Estimates, from a fitted model

For each compound: ML-estimated band gap [eV]; ML-estimated Debye temperature [kelvin]; ML-estimated Hill shear modulus [GPa]
SbGaCu2S4 is 1.77 292 28.0
GdLa3Sr4O10 is 5.13 369 52
Ni3WO6 is 2.82 478 78
Ag2GeMgS4 (#7) is 2.74 245 17.2
Sb3S0.4ClO3.6 is 2.80 222 17.9
NbFeS4 is 0.73 310 30.6
Mn3La4S6O6 is 1.32 317 41.2
EuCsAsO3 is 1.92 225 19.3
Ca2MgS7Si2 is 3.88 351 22.7
Li3Mg2SbO6 (P3112) is 5.20 634 73
BiOBr0.78I0.22 is 2.06 162 22.0
Al0.88Ga0.12As is 2.25 379 42.7
TaNdBa2O6 is 4.36 355 59
Ga3AgTe5 is 1.19 194 18.9
MgF1.8Br0.2 is 9.02 529 45.4
Mg0.7Pb0.3O is 3.49 426 64
SrZnSe2 (Pmc21) is 2.60 247 24.8
TaS8Sb2 is 1.51 206 14.5
Ru2Sr6N6O is 0.57 313 38.2
Zn2Zr3O8 is 4.72 483 64
MgCuCrSe3 (#11) is 0.91 248 30.6
Sr0.5Ba0.5H2 is 3.59 283 20.6
MnSr2Si2S6O is 3.62 302 22.0
SrPbKO3F (#187) is 2.69 285 28.5
LiSb3Eu0.8Pb0.2S6 is 1.19 216 17.3
Y2TiNiO6 is 2.50 533 87
Sc2Mo2Se2O13 is 3.69 314 24.1
OsP0.8Ge3.2 is 0.59 379 86
CeZn3As3 is 0.33 280 37.0
Tb2SO6 is 6.52 400 50
PbS0.8Se0.2 is 0.36 181 28.9
IrCdO3 is 0.27 347 59